Learned estimates of DFT results for materials that may not exist

compound; space group; system; theory; remark; result
Y16CuNp7O48; P1; -; ML-hybrid DFT (HSE06); -; estimated band gap 2.0 eV
TlPbGaF6; P312; -; ML-DFT (r2SCAN); -; mean electron mass 0.9 m_e
AlGaSb (Al content 93.75%)/In0.5Al0.5As0.4375Sb0.5625 heterojunction on GaP0.1875Sb0.8125(001); -; -; ML-HSE06 + spin-orbit coupling; this method failed a lab check; electron barrier from the first layer into the second -0.3 eV
YScSn2; Pmc21; -; ML-DFT (r2SCAN); -; plasma frequency 3.1 eV
SnO monolayer/TaS2 interface; -; -; ML-r2SCAN+rVV10; -; unrelaxed work of separation 0.3 J/m²
Ba3SrTa8P8O44; R-3m; -; ML-DFT (r2SCAN); -; bulk modulus 92 GPa
Li3V4O2F13; P3m1; -; ML-r2SCAN+U; -; mean electron mass 16 m_e
amorphous Al–Zr–O (64 at.% Al, 32 at.% Zr and 4 at.% O, 2.504 g/cc); -; -; ML-r2SCAN+rVV10; a learned potential made the glass; formation energy -0.3 eV/atom
Li2PdO2(001)/SrTiO3(100) heterostructure; -; -; ML-r2SCAN+rVV10 with HSE06 band edges; -; valence offset (film less substrate) 0.9 eV
Ta5As4 on AlGaN2(000-1); -; -; ML-r2SCAN with HSE06 band edges; this method failed a lab check; electron barrier 1.9 eV
NaAc2YW2O11; C2/c; -; ML-DFT (r2SCAN); -; electronic permittivity by r2SCAN 4.1
CsCdSb; P4/nmm; native antimony interstitial; ML-hybrid DFT (HSE06); further charges may be stable; transition level above valence band (+1/0) 0.4 eV
(100)-oriented BaTb surface; P4/mmm; -; ML-DFT (r2SCAN); -; work function 2.4 eV
K2BeGeS4; Pbca; -; ML-DFT (r2SCAN); -; shear modulus 14 GPa
(114)-oriented Cu3AuGa surface; Pnma; -; ML-DFT (r2SCAN); -; work function 4.8 eV
ZrRhPtAu; Pmmm; (110) surface; ML-DFT (r2SCAN); -; work function 4.5 eV
ordered BaTe0.8S0.2; Immm; arsenic-for-sulfur substitution; ML-r2SCAN+rVV10 with HSE06 band edges; further charges may be stable; transition level above valence band (+1/0) 0.3 eV
ZnCdS2; Pm; carriers: electrons; ML-HSE06 with spin-orbit coupling where it matters, over all directions; -; mean electron mass 0.20 m_e
InAlSb (In content 50%)/In0.5Al0.5As0.25Sb0.75 heterojunction on InAs0.1875Sb0.8125(001); -; -; ML-HSE06 + spin-orbit coupling; this method failed a lab check; hole barrier from the first layer into the second 0.0 eV
YZn3 on BP(001); -; -; ML-r2SCAN with HSE06 band edges; this method failed a lab check; electron barrier 0.8 eV
(001)-oriented P12Ga3Sb surface; Pmmm; -; an ML model of the study of adsorption in HSE06 (starting from r2SCAN+rVV10's structures); -; adsorption energy of S by HSE06 -0.2 eV
InAs(110)/KSmS2(10-14) heterostructure; -; -; ML-r2SCAN+rVV10 with HSE06 band edges; 4f levels left out; valence offset (film less substrate) 1.4 eV
RhIrSe3; R-3m; -; ML-r2SCAN+rVV10; -; estimated band gap 0.0 eV
amorphous Ta81Zr19 oxide; -; -; ML-r2SCAN with HSE06's shift; "a learned potential made the glass; this method failed a lab check"; estimated Tauc gap 4.7 eV